Rough figures, taken from calculations and perturbed at random

| formula | case | functional | remark | (−4/−6) transition level above the valence band [eV] |
|---|---|---|---|---|
| monoclinic HfO2 | nitrogen–nitrogen defect pair (N_i–N_i) | approximate HSE06 | the host may rearrange around N_i–N_i(-4); N_i–N_i(-4) may not be converged; N_i–N_i(-6) can rearrange into a lower defect; N_i–N_i(-6) is lower with its parts further apart; the host may rearrange around N_i–N_i(-6); N_i–N_i(-6) may not be converged | 5.21 |